{"compound": "trigonal ScV2N3", "space_group": "P-3m1, #164", "method": "ML-r2SCAN", "ħω_p (max) [eV]": 2.19}
{"compound": "monoclinic V2Pt5Zn5", "space_group": "C2/m, #12", "method": "ML-r2SCAN", "ħω_p (max) [eV]": 2.86}
{"compound": "tetragonal AuTaSbS5", "space_group": "P4/nmm, #129", "method": "ML-r2SCAN+rVV10", "ħω_p (max) [eV]": 3.32}
{"compound": "orthorhombic Ca10Y3Sb2Te13", "space_group": "Pmc21, #26", "method": "ML-r2SCAN+rVV10", "ħω_p (max) [eV]": 2.45}
{"compound": "tetragonal Zr6V2Ge7Ir3Ru5", "space_group": "P4bm, #100", "method": "ML-r2SCAN", "ħω_p (max) [eV]": 2.42}
{"compound": "orthorhombic Pr3Y6HfZnP10", "space_group": "Immm, #71", "method": "ML-r2SCAN", "ħω_p (max) [eV]": 3.32}
{"compound": "tetragonal Sr2ScPd4Ge3", "space_group": "P-4m2, #115", "method": "ML-r2SCAN", "ħω_p (max) [eV]": 3.94}
{"compound": "YPdAgSi2", "space_group": "I-4m2", "method": "ML-r2SCAN", "ħω_p (max) [eV]": 6.13}
{"compound": "Y6P3Se2S", "space_group": "C2/m", "method": "ML-r2SCAN", "ħω_p (max) [eV]": 4.59}
{"compound": "Sc2TiP", "space_group": "Cmcm", "method": "ML-r2SCAN", "ħω_p (max) [eV]": 2.63}
{"compound": "tetragonal BaSr3Mg3", "space_group": "I4mm, #107", "method": "ML-r2SCAN", "ħω_p (max) [eV]": 2.96}
{"compound": "Eu2HfP3", "space_group": "Cmcm", "method": "ML-r2SCAN+rVV10", "ħω_p (max) [eV]": 2.12}
{"compound": "orthorhombic BaCa2Ni4SnPt4", "space_group": "Cmmm, #65", "method": "ML-r2SCAN", "ħω_p (max) [eV]": 3.22}
{"compound": "WPd2Nb", "space_group": "Cmm2", "method": "ML-r2SCAN", "ħω_p (max) [eV]": 6.31}
{"compound": "orthorhombic La3Ag9Al2", "space_group": "Immm, #71", "method": "ML-r2SCAN", "ħω_p (max) [eV]": 3.74}
{"compound": "Ta16C7N8", "space_group": "P-3m1", "method": "ML-r2SCAN", "ħω_p (max) [eV]": 4.43}